Machine-learning estimates, not calculations

* La(001)/ilmenite-type MgTiO₃(101̄4) interface: estimated r²SCAN+rVV10 (remark: this method failed a lab check: a work of adhesion's change between two substrates) separation work 1.22 J/m2
* cubic Cu₃Au(100) on trigonal Tm₂O₂S(0001): estimated r²SCAN+rVV10 (remark: this method failed a lab check: work of separation) ideal work of separation (W_sep) 1.46 J/m2
* tetragonal Fe₂B(001) on pyrochlore Gd₂Ti₂O₇(100): estimated r²SCAN+rVV10 (remark: this method failed a lab check: work of separation) ideal work of separation (W_sep) 1.72 J/m2
* Na(110)/calcium hexaboride-type LaB₆(111) interface: estimated r²SCAN+rVV10 (remark: this method has passed no lab check, and failed one on pairs that react) separation work 0.91 J/m2
* B2 VTc(111) on hexagonal Na₃P(0001): estimated r²SCAN+rVV10 (remark: this method failed a lab check: work of separation) ideal work of separation (W_sep) 1.4 J/m2
* cubic FeRh(100) on hexagonal YB₂(112̄0): estimated r²SCAN+rVV10 ideal work of separation (W_sep) 3.55 J/m2
* CsCl-type ThTe(100) on antifluorite Ir₂P(100): estimated r²SCAN+rVV10 ideal work of separation (W_sep) 6.33 J/m2
* η′-Cu₆Sn₅(001) on tetragonal Cu₂ZnGeS₄(110): estimated r²SCAN+rVV10 (remark: this method failed a lab check: work of separation) ideal work of separation (W_sep) 1.47 J/m2
* body-centered tetragonal In(001) on orthorhombic HfSi(110): estimated r²SCAN+rVV10 ideal work of separation (W_sep) 1.67 J/m2
* hcp Lu(101̄1) on 413 MAX phase AlTi₄N₃(0001): estimated r²SCAN+rVV10 ideal work of separation (W_sep) 3.41 J/m2
* I-4 Ni3P(110) on C2/c Cu6Sn5(001): estimated r²SCAN+rVV10 ideal work of separation (W_sep) 2.2 J/m2
* Pmn21 TaIrTe4(001) on Pmn21 AgCu2PS4(010): estimated r²SCAN+rVV10 (remark: this method failed a lab check: work of separation) ideal work of separation (W_sep) 0.37 J/m2
* C2/m Sr2Ru3O10(10-1) on R-3c LaCuO3(01-12): estimated r²SCAN+rVV10 ideal work of separation (W_sep) 1.58 J/m2
* orthorhombic VB(010) on cubic OsSi(100): estimated r²SCAN+rVV10 (remark: this method failed a lab check: work of separation) ideal work of separation (W_sep) 5.25 J/m2
* C15 YPt₂(110) on hexagonal ZrB₂(101̄1): estimated r²SCAN+rVV10 ideal work of separation (W_sep) 3.58 J/m2
* β-BeO₂H₂(001) on hexagonal BaNiO₃(101̄0): estimated r²SCAN+rVV10 ideal work of separation (W_sep) 0.69 J/m2
* CsCl-type TmTl(110) on rhombohedral RbNdO₂(101̄4): estimated r²SCAN+rVV10 (remark: this method failed a lab check: work of separation) ideal work of separation (W_sep) 1.05 J/m2
* Pnma ScAlO3(001) on P21/m ZrS3(001): estimated r²SCAN+rVV10 ideal work of separation (W_sep) 0.41 J/m2
* Pm-3n Mo3Ge(111) on Fm-3m TbN(100): estimated r²SCAN+rVV10 (remark: this method failed a lab check: work of separation) ideal work of separation (W_sep) 2.84 J/m2
* tetragonal Y₂BiO₂(103) on bcc Nb(100): estimated r²SCAN+rVV10 ideal work of separation (W_sep) 2.3 J/m2
* Fm-3m Th(111) on R-3m KPrS2(10-14): estimated r²SCAN+rVV10 (remark: this method failed a lab check: work of separation) ideal work of separation (W_sep) 0.9 J/m2
* hexagonal WB₂(0001) on rhombohedral Ca₂AsI(0001): estimated r²SCAN+rVV10 (remark: this method failed a lab check: work of separation) ideal work of separation (W_sep) 0.7 J/m2
* Sr(001)/orthorhombic perovskite-type LaInO₃(100) interface: estimated r²SCAN+rVV10 (remark: this method failed a lab check: a work of adhesion's change between two substrates) separation work 1.84 J/m2
* Pnma NiGe(011) on I4/mcm Nb5Si3(100): estimated r²SCAN+rVV10 ideal work of separation (W_sep) 3.44 J/m2